ML-r²SCAN predicts that CaB2 (P2/m) has an absorption of a small sphere in water (400 to 700 nm) of 28.5 μm²/μm³.

ML-r²SCAN predicts that Zn7Al (Fm-3m) has an absorption of a small sphere in water (400 to 700 nm) of 8.05 μm²/μm³.

ML-r2SCAN+rVV10 predicts that Hf3As2P2 (Amm2) has an absorption of a small sphere in water (400 to 700 nm) of 11.4 μm²/μm³.

ML-r²SCAN gives La4Ru2ZnSb (R-3m) an absorption of a small sphere in water (400 to 700 nm) of 12.5 μm²/μm³.

ML-r²SCAN gives Ga4SnAs (F-43m) an absorption of a small sphere in water (400 to 700 nm) of 4.56 μm²/μm³.

ML-r2SCAN+rVV10 gives Ba4SbOSe (Cmcm) an absorption of a small sphere in water (400 to 700 nm) of 8.43 μm²/μm³.

ML-r²SCAN predicts that Ca3IrSb3Si2 (P-62m) has an absorption of a small sphere in water (400 to 700 nm) of 14.0 μm²/μm³.

ML-r²SCAN predicts that MoAl5Pt6 (Immm) has an absorption of a small sphere in water (400 to 700 nm) of 14.7 μm²/μm³.